A fitted model's guesses for real and hypothetical materials.

ML-r2SCAN and HSE06 run on hexagonal perovskite Ba3DyRu2O9 finished: ε_s = 24.8
ML-r2SCAN+U run on Sb4Mo5As6S35 (Pc) finished: formation energy per atom = -0.36 eV atom⁻¹
ML-r2SCAN+U and HSE06 run on Sr2ZnF6 (P21/c) finished: ε_s = 7.4
ML-r2SCAN+rVV10 run on tetragonal InGaAs2(112) [zincblende (110)]/cubic cobalt disilicide (110) (remark: this method failed a lab check) finished: work per unit area to separate the interface into two free surfaces = 1.89 J/m²
ML-r2SCAN+rVV10 run on Y(0001) on CaMoO4(001) (scheelite structure) (remark: this method failed a lab check) finished: reversible work per unit area to separate the interface into two free surfaces = 2.77 J/m²
ML-r2SCAN meta-GGA run on cubic Cs2NaP3O9 (P213) finished: electron effective mass = 0.51 mₑ
ML-r2SCAN and HSE06 run on BaCuF5 (C2/c) finished: ε_s = 7.9
ML-r2SCAN meta-GGA run on BaHgZn2O2S2 (P3m1) finished: clamped-ion dielectric permittivity ε(∞) = 5.28
ML-r2SCAN+rVV10 on a learned potential's paths run on tetragonal K6InP2 (I4/mcm), interstitial P (P_i) diffusion, path: the easiest finished: E_m = 0.63 eV
ML-r2SCAN meta-GGA run on palladium monogermanide on a zinc sulfide (110) substrate finished: γ_int = 1.18 J/m²
ML-r2SCAN+U run on orthorhombic Fe2AlTa3O12 (Cmmm) finished: predicted band gap E_g = 2.31 eV
ML-r2SCAN meta-GGA run on MoTi gate on hafnium silicate (remark: a learned potential made the glass; this method failed a lab check) finished: effective work function = 4.02 eV